Machine-learning estimates, not calculations

Within surrogate HSE06, the +2 state of Ta atom at an interstitial site in GaAs (F-43m) (zinc-blende) is found to have a migration barrier of 1.98 eV.